Machine-learning estimates, not calculations

ML-estimated HSE06 gives the first-neighbour pair formed by a single Zr atom replacing Zn and the Na interstitial in zinc-blende ZnSe (space group F-43m) a binding energy (positive if they attract) (between neutral defects) of 0.23 eV.
ML-HSE06 predicts that Li at a site normally held by Hf as a nearest neighbour of Be substituting for Hf in HfO2 (space group Pca21) (remark: shallow levels aren't counted) has an energy of the 0/-1 transition above the valence band top of 1.14 eV.
ML-predicted HSE06 predicts that substitutional Sn on the C sublattice next to a F_i interstitial in diamond (C) has a binding energy associated with Sn_C(0) + F_i(-1) + h⁺ → Sn_C–F_i(0) of 1.04 eV.
estimated HSE06 gives Sc at an Y site paired with interstitial F in cubic Y2O3 (space group Ia-3) (remark: shallow levels aren't counted) a distance of the +1/0 level below the conduction band of 4.94 eV.
ML-predicted HSE06 predicts that a single Ag atom replacing Sr and the Cu-on-Sr substitution on neighbouring sites in antiferrodistortive SrTiO3 (remark: shallow levels aren't counted) has a ε(-1/-2) referenced to the valence band edge of 1.19 eV.
surrogate HSE06 predicts that the N_O-P_O complex in monoclinic ZrO2 has a defect-pair binding energy for N_O(-1) + P_O(+2) → N_O–P_O(+1) of 1.87 eV.
surrogate HSE06 predicts that a single N vacancy paired with Y substituting for Si at nearest-neighbour distance in β-Si3N4 has a binding energy of the pair in charge state -3 of 0.63 eV.
surrogate HSE06 predicts that interstitial Mn beside W at an In site in c-In2O3 has a binding energy in the neutral charge state of 0.64 eV.
ML-predicted HSE06 predicts that a Si atom occupying a W site beside Si at a W site in bulk 2H-WS2 has a binding energy for E_F pinned at the valence band's top of 0.21 eV.
surrogate HSE06 gives Y on Si's site next to interstitial Cu in α-quartz SiO2 (space group P3221) a complex binding energy for total charge -2 of -0.05 eV.
ML-estimated HSE06 gives a nearest-neighbor pair of a K interstitial and Si substituting for Al in α-Al2O3 (remark: shallow levels aren't counted) a thermodynamic charge transition level (+2/0) from the valence band of 6.19 eV.
ML-predicted HSE06 predicts that the nearest-neighbour configuration of Li at an interstitial site and the Li-on-Ge substitution in germanium has a binding energy for all-neutral constituents of 1.58 eV.